Estimates, from a fitted model

# ML-estimated elastic constant C44 [GPa]; ML-estimated θ_D [K]
HfW3O8: 80 445
Ti0.86Mo0.14 (No. 229): 36 300
Co2O16Pt2Rb12Sn3: 16 237
NiRhIr: 170 412
BeS0.75Te0.25: 74 517
Fe0.7905Al0.1395O: 56 491
Fe0.63Ni0.224Au0.096Co0.05: 90 327
Tb0.92Er0.08Mg3: 34 303